Approximate values from a learned model for possibly hypothetical materials (not calculations)

| Crystal | Theory | Remark | Mass density (ρ) [g/cm3] |
|---|---|---|---|
| glassy aluminum potassium silicon oxide (K/(Al+K+Si) = 0.33, Si/(Al+K+Si) = 0.26) | ML-r2SCAN+rVV10 | a learned potential made the glass | 2.39 |